Crystal	Space group	Method	Result
V$_5$Pt	P4/mmm, No. 123	ML-r²SCAN	free-carrier plasma frequency 4.38 eV
MgNbZn$_8$Ni	P$\bar{4}$2m, No. 111	ML-r²SCAN	free-carrier plasma frequency 3.92 eV
Ac2Cr2Ga2Ge3Pt4	P3m1	ML-r²SCAN	free-carrier plasma frequency 2.90 eV
EuMgB	P$\bar{3}$m1, No. 164	ML-r²SCAN	free-carrier plasma frequency 2.99 eV
Zr$_2$TiSn$_2$IrRu$_2$	P$\bar{3}$m1, No. 164	ML-r²SCAN	free-carrier plasma frequency 2.39 eV
TmRuGa$_3$	Pm$\bar{3}$m, No. 221	ML-r²SCAN	free-carrier plasma frequency 3.42 eV
NiZnGa	P4$_2$/mmc, No. 131	ML-r2SCAN+rVV10	free-carrier plasma frequency 6.82 eV
Rh$_2$PtZn$_3$	P4/mmm, No. 123	ML-r²SCAN	free-carrier plasma frequency 6.21 eV
Al$_{12}$Zn$_8$Ir$_9$Pd$_3$	P$\bar{3}$, No. 147	ML-r²SCAN	free-carrier plasma frequency 4.03 eV
Fe$_5$Sn	C2/m, No. 12	ML-r²SCAN	free-carrier plasma frequency 5.28 eV
Ti$_5$B$_2$S	I4/mcm, No. 140	ML-r²SCAN	free-carrier plasma frequency 2.46 eV
SrBaPdAg	Amm2	ML-r²SCAN	free-carrier plasma frequency 3.55 eV
La5Se7	C2/m	ML-r2SCAN+rVV10	free-carrier plasma frequency 1.68 eV
Sr$_8$ZnAl$_2$	C2/m, No. 12	ML-r²SCAN	free-carrier plasma frequency 1.52 eV
Ca$_3$Mg$_2$In$_2$	Immm, No. 71	an ML model of the bands' velocities (r2SCAN, with PBEsol's spin-orbit correction)	r2SCAN plasma frequency 3.40 eV
YRuRh2B	P4/mmm	ML-r²SCAN	free-carrier plasma frequency 4.25 eV
Hf$_6$CuIr$_5$	Cmmm, No. 65	ML-r²SCAN	free-carrier plasma frequency 4.46 eV
Sc$_6$TiZn$_7$Si$_9$Ir$_{12}$Rh$_5$	P4mm, No. 99	ML-r²SCAN	free-carrier plasma frequency 3.17 eV
Sr2Ag6InZn	C2/m	ML-r²SCAN	free-carrier plasma frequency 4.00 eV
CrIr$_3$	Pm$\bar{3}$m, No. 221	ML-r2SCAN, from the Fermi surface	⟨ω$_p$⟩ 7.08 eV
Sr$_2$Cu$_3$NiSb$_2$As$_2$	P$\bar{4}$m2, No. 115	ML-r²SCAN	free-carrier plasma frequency 3.95 eV
Pd$_3$Au$_2$In$_8$	Cmmm, No. 65	ML-r²SCAN	free-carrier plasma frequency 6.06 eV
Ce$_5$AgSn$_3$	P6$_3$/mcm, No. 193	ML-r²SCAN	free-carrier plasma frequency 1.52 eV
Hf$_4$Tl$_3$V$_5$Ni$_3$Sb$_5$	R$\bar{3}$m, No. 166	ML-r²SCAN	free-carrier plasma frequency 1.50 eV
Ti$_2$Al$_2$Mn$_2$InGa	P$\bar{4}$m2, No. 115	ML-r²SCAN	free-carrier plasma frequency 3.13 eV
SrMgAu2	R-3m	ML-r²SCAN	free-carrier plasma frequency 5.57 eV
Hf2Al6Os6Pt2F	Pm	ML-r²SCAN	free-carrier plasma frequency 3.14 eV
Rh$_4$Sn$_2$Bi$_3$	C2/m, No. 12	ML-r2SCAN+rVV10	free-carrier plasma frequency 3.71 eV
Ga$_5$WMn$_4$	P4/mmm, No. 123	ML-r²SCAN	free-carrier plasma frequency 3.47 eV
Sc$_3$NiAu$_2$	P4/mmm, No. 123	ML-r²SCAN	free-carrier plasma frequency 5.55 eV
Mg$_{11}$Zr$_4$Sc$_{18}$Co$_3$	P222$_1$, No. 17	ML-r²SCAN	free-carrier plasma frequency 1.50 eV
TaAgMg	P$\bar{6}$2m, No. 189	ML-r²SCAN	free-carrier plasma frequency 3.63 eV